Sr2LuO4 (space group I4/mmm); ML-r2SCAN; shear modulus μ 54 GPa
tetragonal AgZrF<sub>5</sub> (space group No. 88); ML-r2SCAN; shear modulus μ 22.3 GPa
monoclinic LiPtAsS<sub>2</sub> (space group No. 4); ML-r2SCAN; shear modulus μ 28.5 GPa
Hg3AsS4Cl (space group P63mc); ML-r2SCAN+D4; shear modulus μ 13.6 GPa
orthorhombic Hf<sub>7</sub>AlV<sub>34</sub>PdRu<sub>35</sub> (space group No. 25); ML-r2SCAN; shear modulus μ 111 GPa
CsZnPH4Br4 (space group P1); ML-r2SCAN; shear modulus μ 3.74 GPa
NbRuZn (space group Pnma); ML-r2SCAN+rVV10; shear modulus μ 57 GPa
hexagonal La<sub>3</sub>Co<sub>3</sub>Ag (space group No. 176); ML-r2SCAN; shear modulus μ 16.1 GPa
triclinic Ti<sub>6</sub>H<sub>15</sub>NO<sub>2</sub> (space group No. 2); ML-r2SCAN+rVV10; shear modulus μ 43.0 GPa
rhombohedral Sr<sub>3</sub>Pd<sub>8</sub>Hg (space group No. 160); ML-r2SCAN; shear modulus μ 33.8 GPa
triclinic VSb<sub>3</sub>(PO<sub>4</sub>)<sub>6</sub> (space group No. 1); ML-r2SCAN+U; shear modulus μ 49 GPa
tetragonal Sc<sub>5</sub>In<sub>2</sub>Hf (space group No. 140); ML-r2SCAN; shear modulus μ 36.7 GPa
Ti4Mn7VGe6 (space group C2/m); ML-r2SCAN; shear modulus μ 73 GPa
Cd2Hf3S8 (space group C2/m); ML-r2SCAN+rVV10; shear modulus μ 20.0 GPa
Ir5Be3Si2 (space group I4/m); ML-r2SCAN; shear modulus μ 133 GPa
tetragonal AuCu<sub>2</sub>AsTe<sub>4</sub> (space group No. 121); ML-r2SCAN; shear modulus μ 19.2 GPa